compound & symmetry & theory & shear modulus [GPa] \\
\hline
monoclinic Ca1 La5 Te6 & No. 12 & ML-r²SCAN+rVV10 & 26.1 \\